Rough figures, taken from calculations and perturbed at random

monoclinic HfO2, complex of a Sr-on-Hf substitution and a W-on-Hf substitution
functional: approximate hybrid DFT (HSE06)
binding energy (Sr_Hf²⁻ + W_Hf⁰ -> (Sr_Hf–W_Hf)²⁻, positive means attraction): -0.01 eV

GeO2 in P42/mnm, N migration by the interstitial mechanism, rutile, charge -1
functional: approximate DFT (r2SCAN)
energy barrier for three-dimensional migration: 1.82 eV